Output of a DFT surrogate.

We ran ML-r2SCAN meta-GGA on MnGe12As6 [R-3] and found that its bulk modulus B0 is 44.2 GPa.